{"formula": "Np6Sb2SeBr6", "sg": "P-31m", "xc": "ML-r²SCAN", "volume [Å3/atom]": 33}
{"formula": "RuGa4CrMg6Ba", "sg": "Fm-3m", "xc": "ML-r²SCAN", "volume [Å3/atom]": 21}
{"formula": "Ti12Zr5Ge12", "sg": "Cmm2", "xc": "ML-r²SCAN", "volume [Å3/atom]": 17}
{"formula": "Fe7Cu12", "sg": "P-1", "xc": "ML-r²SCAN", "volume [Å3/atom]": 12}
{"formula": "BiCa2F", "sg": "P63/mmc", "xc": "ML-r²SCAN", "volume [Å3/atom]": 26}
{"formula": "Ba2TeSe4", "sg": "P21/m", "xc": "ML-r2SCAN+rVV10", "volume [Å3/atom]": 32}
{"formula": "Sr2Pt3Ga5", "sg": "Ibam", "xc": "ML-r²SCAN", "volume [Å3/atom]": 20}
{"formula": "ordered Ta2.5Nb2.5Te4", "sg": "Fm-3m", "xc": "ML-LDA", "volume [Å3/atom]": 22}
{"formula": "TiPt5Hf6Ba12O36", "sg": "P4/mmm", "xc": "ML-r²SCAN", "volume [Å3/atom]": 14}
{"formula": "NiSm2As2", "sg": "P63/mmc", "xc": "ML-r²SCAN", "volume [Å3/atom]": 22}
{"formula": "PdAu6Zn4", "sg": "I-42m", "xc": "ML-r²SCAN", "volume [Å3/atom]": 16}
{"formula": "Zr4GeBi2O10", "sg": "C2/m", "xc": "ML-r²SCAN", "volume [Å3/atom]": 15}
{"formula": "GePtW4Se8", "sg": "P-1", "xc": "ML-r²SCAN", "volume [Å3/atom]": 21}
{"formula": "Ni9Ga5Zn5Hf", "sg": "P21", "xc": "ML-r²SCAN", "volume [Å3/atom]": 12}
{"formula": "PdGeS3", "sg": "C2/m", "xc": "ML-r2SCAN+rVV10", "volume [Å3/atom]": 21}
{"formula": "IrRu2", "sg": "P-3m1", "xc": "ML-r²SCAN", "volume [Å3/atom]": 14}